# Properties predicted by machine learning for known or invented materials (not simulated directly)

| Crystal | Symmetry | Functional | Result |
|---|---|---|---|
| Ta$_{2}$O$_{3}$F$_{3}$ | I2$_{1}$3, cubic | ML-PBEsol | modulus of elasticity in shear 59 GPa |
| Sr$_{3}$GdCo$_{2}$O$_{8}$ | Pm, monoclinic | ML-HSE06 | estimated electronic band gap 0.0 eV |
| Al$_{2}$AgPd$_{4}$Au | P4/mmm, tetragonal | ML-r²SCAN | ΔE$_{f}$ -0.6 eV atom⁻¹ |
| LaEuF$_{6}$ | C2/m, monoclinic | ML-r²SCAN+U | hole effective mass 10 mₑ |